compound  space group  method  refractive index n
ordered Mg₀.₅Cd₁.₅IrO₄  Fd3̄m  ML-HSE06, of the electrons alone, at long wavelengths  2.5
rubidium hafnium oxide (Rb₄Hf₅O₁₂)  P3̄m1  ML-r²SCAN  1.9
BaRh2(As2O7)2  P-1  ML-HSE  1.9
strontium protactinium niobium oxide (Sr₃PaNb₅O₁₈)  P321  ML-r2SCAN, of the electrons alone, at long wavelengths  2.1
sodium manganese sulfide (Na₆MnS₄)  P6₃mc  ML-r2SCAN+rVV10 and HSE06  1.9
strontium dihydroxide  P3̄m1  ML-r2SCAN and r2SCAN+rVV10  1.61
potassium tantalum scandium oxide (KTaSc₂O₆)  Pmn2₁  ML-HSE  2.0
potassium calcium oxide (K₂CaO₂)  Ibam  ML-r²SCAN  1.7
ordered Sr₀.₅Ca₁.₅GaSbO₆  P2₁  ML-PBEsol+U  2.0
Ba₂Mg₃In₂Ge₃O₁₄  P1̄  ML-r²SCAN  1.8
actinium aluminum oxide (Ac₄Al₄O₁₁)  Pm  ML-HSE  2.2
VAsO₄  Pnma  ML-HSE  2.0
NiZr(AsO₄)₂  C2/m  ML-HSE  1.9
Mg₂₈Zn₄Te₂₁Se₃S₈  Pc  ML-r2SCAN and r2SCAN+rVV10  2.2
Ra2HCl2F  P4/nmm  ML-r²SCAN  1.7
Cs₁₄Zn₇Te₁₄P₂Se₃  R3̄m  ML-r2SCAN and r2SCAN+rVV10  2.3